{"compound": "Sr3Hg2Sn3", "space_group": "Cmcm", "system": "(110) surface", "method": "ML-RPBE", "adsorption energy of N by RPBE [eV]": 0.78}
{"compound": "BaScBi2", "space_group": "C2/m", "system": "(001) surface", "method": "an ML model of the study of adsorption in HSE06 (starting from r²SCAN's structures)", "adsorption energy of O by HSE06 [eV]": -0.34}
{"compound": "GePb2O6 (110) surface", "space_group": "P42/mnm", "method": "an ML model of the study of adsorption in HSE06 (starting from r²SCAN+rVV10's structures)", "adsorption energy of CO by HSE06 [eV]": -0.96}
{"compound": "Hf4NbN5 (010) surface", "space_group": "Immm", "method": "an ML model of the study of adsorption in HSE06+D4 (starting from r²SCAN's structures)", "adsorption energy of H by HSE06+D4 [eV]": -0.77}
{"compound": "Bi2GeO5 (001) surface", "space_group": "Pnma", "method": "an ML model of the study of adsorption in HSE06+D4 (starting from r²SCAN's structures)", "adsorption energy of CO by HSE06+D4 [eV]": -0.11}
{"compound": "Nb4IrGeC2", "space_group": "P-6m2", "system": "(10-10) surface", "method": "an ML model of the study of adsorption in HSE06 (starting from r²SCAN's structures)", "adsorption energy of O by HSE06 [eV]": -1.19}
{"compound": "RbFeUS3", "space_group": "Cmcm", "system": "(101) surface", "method": "an ML model of the study of adsorption in HSE06 (starting from r²SCAN's structures)", "adsorption energy of OH by HSE06 [eV]": -0.86}
{"compound": "Ba6Ir5O16 (010) surface", "space_group": "Cmce", "method": "ML-RPBE", "adsorption energy of O by RPBE [eV]": 2.34}
{"compound": "La6P2SeS3 (241) surface", "space_group": "C2/m", "method": "an ML model of the study of adsorption in HSE06+D4 (starting from r²SCAN's structures)", "adsorption energy of O by HSE06+D4 [eV]": -1.31}
{"compound": "K5OBr2Cl (110) surface", "space_group": "Immm", "method": "ML-RPBE", "adsorption energy of OH by RPBE [eV]": 0.14}
{"compound": "Mn3B (011) surface", "space_group": "Pnma", "method": "ML-RPBE", "adsorption energy of H by RPBE [eV]": -0.67}
{"compound": "YbCu4Ga8 (001) surface", "space_group": "I4/mmm", "method": "an ML model of the study of adsorption in HSE06+D4 (starting from r²SCAN's structures)", "adsorption energy of CO by HSE06+D4 [eV]": -0.95}
{"compound": "Ag6As (0001) surface", "space_group": "P63/m", "method": "ML-RPBE", "adsorption energy of CH3 by RPBE [eV]": 1.24}
{"compound": "Bi2InSe4 (0001) surface", "space_group": "R-3m", "method": "ML-r²SCAN", "adsorption energy of F by r2SCAN [eV]": 0.72}
{"compound": "SrMg2As2", "space_group": "P63/mmc", "system": "(10-10) surface", "method": "ML-RPBE", "adsorption energy of C by RPBE [eV]": 4.46}
{"compound": "Y6Zn2Ga3Pd (001) surface", "space_group": "Pbcn", "method": "an ML model of the study of adsorption in HSE06+D4 (starting from r²SCAN's structures)", "adsorption energy of CO by HSE06+D4 [eV]": -2.29}
{"compound": "MgPd2Ni", "space_group": "I4/mmm", "system": "(112) surface", "method": "an ML model of the study of adsorption in HSE06+D4 (starting from r²SCAN's structures)", "adsorption energy of H by HSE06+D4 [eV]": -0.82}
{"compound": "MnFeNi6 (312) surface", "space_group": "P4/mmm", "method": "ML-RPBE", "adsorption energy of H by RPBE [eV]": -0.47}
{"compound": "BaMg2Au2 (103) surface", "space_group": "I4/mmm", "method": "ML-RPBE", "adsorption energy of H by RPBE [eV]": -0.10}
{"compound": "EuGd2S4 (011) surface", "space_group": "P21/c", "method": "an ML model of the study of adsorption in HSE06+D4 (starting from r²SCAN+rVV10's structures)", "adsorption energy of O by HSE06+D4 [eV]": -0.42}
{"compound": "IrCuB (010) surface", "space_group": "Fdd2", "method": "ML-RPBE", "adsorption energy of S by RPBE [eV]": -1.42}
{"compound": "Ti5TaFe4 (100) surface", "space_group": "P4/mmm", "method": "ML-RPBE", "adsorption energy of N by RPBE [eV]": -2.79}
{"compound": "ZnZrN2 (11-20) surface", "space_group": "P3m1", "method": "ML-RPBE", "adsorption energy of N by RPBE [eV]": 1.34}
{"compound": "HgP2 (100) surface", "space_group": "P21/c", "method": "an ML model of the study of adsorption in HSE06+D4 (starting from r²SCAN's structures)", "adsorption energy of H by HSE06+D4 [eV]": 0.56}
{"compound": "La2Ga2Sn", "space_group": "Cmcm", "system": "(010) surface", "method": "ML-RPBE", "adsorption energy of N by RPBE [eV]": -0.29}
{"compound": "Cu2CdGeTe2Se2 (100) surface", "space_group": "C2", "method": "an ML model of the study of adsorption in HSE06+D4 (starting from r²SCAN+rVV10's structures)", "adsorption energy of CO by HSE06+D4 [eV]": -0.54}
{"compound": "Ba2VS4 (210) surface", "space_group": "Pnma", "method": "ML-RPBE", "adsorption energy of N by RPBE [eV]": 0.91}
{"compound": "Pt3Mo2Pd3", "space_group": "Amm2", "system": "(015) surface", "method": "ML-RPBE", "adsorption energy of CO by RPBE [eV]": -1.47}
{"compound": "Co5Cu35Ni7Pd (001) surface", "space_group": "C2/m", "method": "ML-RPBE", "adsorption energy of OH by RPBE [eV]": 0.12}
{"compound": "Ti2Ni (001) surface", "space_group": "I4/mmm", "method": "ML-RPBE", "adsorption energy of N by RPBE [eV]": -3.01}
{"compound": "FeCo7As8", "space_group": "Cm", "system": "(010) surface", "method": "ML-RPBE", "adsorption energy of H by RPBE [eV]": -0.19}
{"compound": "IrSO4", "space_group": "Cmcm", "system": "(130) surface", "method": "an ML model of the study of adsorption in HSE06 (starting from r²SCAN's structures)", "adsorption energy of H2O by HSE06 [eV]": -1.63}